A fitted model's guesses for possibly hypothetical materials.

ML-r²SCAN with hybrid band edges gives amorphous Mg0.8Si0.2O1.2 on GaAs (remark: a learned potential made the glass; this method failed a lab check) an electron barrier of 2.1 eV. ML-r²SCAN with hybrid band edges predicts that a film of AlInO₃ on 4H-SiC (remark: a learned potential made the glass; this method failed a lab check) has an electron barrier of -1.4 eV. ML-r²SCAN with hybrid band edges predicts that amorphous Mg2Y2O5 on Si (remark: a learned potential made the glass; this method failed a lab check) has an electron barrier of 1.6 eV. ML-r²SCAN with hybrid band edges gives a film of BaSe on 4H-SiC (remark: a learned potential made the glass; this method failed a lab check) an electron barrier of -0.1 eV. ML-r²SCAN with hybrid band edges predicts that a film of Sb₀.₉Ga₀.₁O₂.₄ on 4H-SiC (remark: a learned potential made the glass; this method failed a lab check) has an electron barrier of -1.2 eV. ML-r²SCAN with hybrid band edges predicts that a film of SrO on InP (remark: a learned potential made the glass; this method failed a lab check) has an electron barrier of 1.6 eV. ML-r²SCAN with hybrid band edges gives a film of Y₀.₆Hf₀.₄O₁.₇ on 4H-SiC (remark: a learned potential made the glass; this method failed a lab check) an electron barrier of 0.4 eV. ML-r²SCAN with hybrid band edges gives amorphous Mg0.6Hf0.4O1.4 on GaN (remark: a learned potential made the glass; this method failed a lab check) an electron barrier of 1.6 eV. ML-r²SCAN with hybrid band edges predicts that a film of Ta₀.₆Y₀.₄O₂.₁ on 3C-SiC (remark: a learned potential made the glass; this method failed a lab check) has an electron barrier of 1.9 eV. ML-r²SCAN with hybrid band edges predicts that a film of SiN₀.₈O₀.₈ on 3C-SiC (remark: a learned potential made the glass; this method failed a lab check) has an electron barrier of 3.2 eV. ML-r²SCAN with hybrid band edges predicts that a film of Sc₀.₆La₀.₄O₁.₅ on 1L MoSe₂ (remark: a learned potential made the glass; this method failed a lab check) has an electron barrier of 3.1 eV. ML-r²SCAN with hybrid band edges predicts that a film of NdN₀.₃₉O₀.₉₁ on 1L WSe₂ (remark: a learned potential made the glass; this method failed a lab check; 4f levels left out) has an electron barrier of 1.9 eV. ML-r²SCAN with hybrid band edges gives amorphous Al0.7Si0.3O1.65 on monolayer MoS2 (remark: a learned potential made the glass; this method failed a lab check) an electron barrier of 2.4 eV. ML-r²SCAN with hybrid band edges gives a film of SiN₀.₈O₀.₈ on InSb (remark: a learned potential made the glass; this method failed a lab check) an electron barrier of 4.0 eV. ML-r²SCAN with hybrid band edges gives a film of Al₀.₅Zr₀.₅O₁.₅N₀.₁₇ on InGaP₂ (remark: a learned potential made the glass; this method failed a lab check) an electron barrier of 1.7 eV. ML-r²SCAN with hybrid band edges predicts that a film of GaN₀.₇₈O₀.₃₃ on GaN (remark: a learned potential made the glass; this method failed a lab check) has an electron barrier of 0.0 eV.